# Surrogate-model predictions for known or invented materials (not calculations)

According to ML-r2SCAN+rVV10, AsBr6CuK [C2] has a m*_DOS,h of 7.6 m0.
At the ML-r²SCAN level, InMg7Pd11Ti19 [P4/mmm] shows a longitudinal sound velocity v_L of 5.39 km/s.
At the ML-r²SCAN level, HfIn4N5 [Immm] (remark: probably metallic, and in good metals electrons carry most of the heat) shows a κ_min of 1.27 W/(m K).
According to ML-r²SCAN, CuPt2Y [Pnma] has an imaginary part of the dielectric constant due to interband transitions at 2 eV of 23.7.
According to ML-r²SCAN, In2Mg2Y [Cmcm] has a real part of the dielectric function at 633 nm of -8.3.
At the ML-DD-RSH-CAM level, N at the O position in BaHfO9Si3 [P-6c2] (remark: further charges may be stable) shows a (0/-1) CTL below the CBM of 4.61 eV.
At the ML-r²SCAN level, Nb6Ni5Rh10Y3 [I-4m2] shows a lowest plasmon frequency of 11.6 eV.
According to ML-r²SCAN, CrO4Zn [Cmcm] has a vibrational contribution to the free energy at 298 K of 47 meV atom⁻¹.
At the ML-r²SCAN level, Ca3Sn4Zn2 [I422] shows a ρλ product along the best axis of 30.0 ×10⁻¹⁶ Ω m².
According to ML-r2SCAN+U shifted to the HSE06 gap, F7K3Ni2 [I4/mmm] has a predicted onset energy in excess of the band gap E_g of 0.200 eV.
At the ML-r²SCAN level, GeRu2Sc4Zn [R-3m] shows a r.m.s. Fermi speed of 4.72 ×10⁵ m/s.
According to ML-r2SCAN with spin–orbit coupling, C10H9BrClNO2 [P21] has a valence-band spin-splitting energy of 0.24 meV.